Estimated by a model fitted to DFT

P63/mmc MoTe2(0001) on P21/c NdPO4(001); ML-r2SCAN+rVV10; work of separation per unit area: 0.3 J m-2
P63/mmc AuSn(10-10)/P-3m1 BaMg2P2(10-11) stack; ML-r2SCAN+rVV10 (remark: this method failed a lab check: work of separation); work of separation per unit area: 0.9 J m-2
P21/c MoO2(10-1) on Fdd2 PtF4(100); ML-r2SCAN+rVV10 (remark: this method failed a lab check: work of separation); work of separation per unit area: 1.5 J m-2
I4/mcm Co2B(110)/Fm-3m NdSe(100) stack; ML-r2SCAN+rVV10; work of separation per unit area: 2.6 J m-2
P6/mmm NbB2(10-11)/P4/nmm CuMnAs(001) stack; ML-r2SCAN+rVV10; work of separation per unit area: 3.1 J m-2
Pa-3 PtAs2(110)/Imma NiFe2O4(100) [spinel (110)] stack; ML-r2SCAN+rVV10; work of separation per unit area: 1.5 J m-2
Fm-3m Rb2Te(111) on Pnma BaI2(001); ML-r2SCAN+rVV10; work of separation per unit area: 0.3 J m-2
Pnnm PtGe2(101) on Fm-3m Ag(100); ML-r2SCAN+rVV10; work of separation per unit area: 2 J m-2
RuAl(110) coating on Mo2N(100) (anti-anatase structure); ML-r2SCAN+rVV10 (remark: this method has passed no lab check, and failed one on pairs that react); interface separation energy: 3.8 J m-2
Pm-3m HoTl(100)/Ibam Ba2ZnBi2(010) stack; ML-r2SCAN+rVV10 (remark: this method failed a lab check: work of separation); work of separation per unit area: 1.3 J m-2
R-3m MoB2(10-11)/I41/amd Sn(110) stack; ML-r2SCAN+rVV10; work of separation per unit area: 2.7 J m-2
I4/mcm Co2B(211)/Fd-3m ZnAl2S4(100) stack; ML-r2SCAN+rVV10 (remark: this method failed a lab check: work of separation); work of separation per unit area: 1.7 J m-2
P-3m1 SnS2(0001) on Pmn21 Cu2MgSiS4(010); ML-r2SCAN+rVV10; work of separation per unit area: 0.3 J m-2
C2/m CoGe(110)/P21/c Pd7Se2(001) stack; ML-r2SCAN+rVV10; work of separation per unit area: 2.9 J m-2
P6/mmm SrAg5(0001) on R-3 CrCl3(0001); ML-r2SCAN+rVV10 (remark: this method failed a lab check: work of separation); work of separation per unit area: 0.4 J m-2
Im-3 IrSb3(110)/R-3m KErTe2(10-14) stack; ML-r2SCAN+rVV10; work of separation per unit area: 0.8 J m-2
Im-3m Nb(110)/Fm-3m Ca(110) stack; ML-r2SCAN+rVV10; work of separation per unit area: 1.8 J m-2
P-6m2 WN(0001)/Pmmn Cu3Al(021) stack; ML-r2SCAN+rVV10; work of separation per unit area: 4.7 J m-2
Pm-3m YbPd(111)/P63/mmc Dy(0001) stack; ML-r2SCAN+rVV10; work of separation per unit area: 2.6 J m-2
R-3m CuInO2(11-20)/Pm-3m KMgF3(110) stack; ML-r2SCAN+rVV10; work of separation per unit area: 0.6 J m-2
P-6m2 WC(10-10)/P-4m2 AlInAs2(112) [zincblende (110)] stack; ML-r2SCAN+rVV10 (remark: this method failed a lab check: work of separation); work of separation per unit area: 1.7 J m-2
Fd-3m ZnCr2O4(100)/R-3m LiRhO2(10-14) stack; ML-r2SCAN+rVV10; work of separation per unit area: 2 J m-2
Fm-3m Co(100) on C2/c BiVO4(010); ML-r2SCAN+rVV10 (remark: this method failed a lab check: work of separation); work of separation per unit area: 1.7 J m-2
Pm-3m SrZrO3(110)/R-3m Ba3Nb2O8(01-12) stack; ML-r2SCAN+rVV10; work of separation per unit area: 1.2 J m-2
Pm-3m TiRe(110)/Pm-3m NdHg(110) stack; ML-r2SCAN+rVV10; work of separation per unit area: 3 J m-2
F-43m NbFeSb(100) on I-42d AgGaS2(101); ML-r2SCAN+rVV10; work of separation per unit area: 1.8 J m-2
I4/mmm Sr2TiO4(110)/I-42d AgAlSe2(110) stack; ML-r2SCAN+rVV10; work of separation per unit area: 0.6 J m-2
C2/m As2Te3(100)/I-42d AgAlS2(110) stack; ML-r2SCAN+rVV10; work of separation per unit area: 0.4 J m-2
TiAl(101) coating on CaWO4(001) (scheelite structure); ML-r2SCAN+rVV10 (remark: this method failed a lab check: a work of adhesion's change between two substrates); interface separation energy: 1.4 J m-2
R-3m KErS2(0001)/R-3m La2GeI2(0001) stack; ML-r2SCAN+rVV10; work of separation per unit area: 0.2 J m-2
Pm-3m SrMg(110)/P42/mnm Ti2N(111) stack; ML-r2SCAN+rVV10; work of separation per unit area: 1.8 J m-2
P4/mmm SrNb4O6(001)/F-43m GaAs(100) stack; ML-r2SCAN+rVV10 (remark: this method failed a lab check: work of separation); work of separation per unit area: 1.4 J m-2